Na2PtF6 [R-3] | ML-r2SCAN+rVV10 | mean electron effective mass 7 m_e
CuAuB2Se4 [I-4] | ML-r2SCAN+rVV10 | hole mass 0.7 m_e
NaAgSbAs [Pna21], temperature: 300 | ML-r2SCAN | mean lattice thermal conductivity with one isotope of each element at 300 K by the Boltzmann equation in r2SCAN 0.7 W/(m K)
V3Mn8Al [P3m1] | ML-r2SCAN | shear modulus 82 GPa
Cu2As/Si (111) interface, with segregated Au | ML-r2SCAN with HSE06 band edges (remark: this method failed a lab check) | electron barrier 0.6 eV
Be7GeN6 [C222] | ML-r2SCAN | estimated band gap 3.9 eV
Hf0.74B0.26O1.87 glass | ML-r2SCAN+rVV10 (remark: a learned potential made the glass) | density 8.0 g/cm³
β-AlxIn1−xGaO3 (x = 0.5)/β-(InxGa1−x)2O3 (x = 0.25) heterojunction (substrate: β-Ga2O3(001)) | an ML model of a dielectric-dependent hybrid + SOC (remark: this method failed a lab check) | electron barrier from the first layer into the second -0.3 eV
K(110) on Li3PO4(110) (lithiophosphate structure) | ML-r2SCAN+rVV10 (remark: this method failed a lab check) | work of separation 0.2 J/m²
OsF4 [Fdd2], sulfur dopant on a fluorine site (SF) | ML-r2SCAN with HSE06 band edges (remark: further charges may be stable) | transition level above valence band (+1/0) 0.7 eV
Be2GeO4 [Fd-3m], (111) face, from the bulk band edges | ML-r2SCAN | ionization energy 6.6 eV
TiSi (210) (Pnma)/GaSe (0001) (P63/mmc) interface | ML-r2SCAN+rVV10 (remark: this method failed a lab check) | work of separation 0.4 J/m²
Be4O3 [P2/m], (001) face | ML-RPBE | adsorption energy of H by RPBE 0.0 eV
Ni3BaO6 [R-3], neutral oxygen vacancy (VO), O-rich conditions | ML-r2SCAN | formation energy 1.3 eV
LiAcIrO5 [C2/c], (021) face, from the bulk band edges | ML-r2SCAN | ionization energy 5.5 eV
1L-MoSe2/Pt (100) interface | ML-r2SCAN+rVV10 | unrelaxed work of separation 1.4 J/m²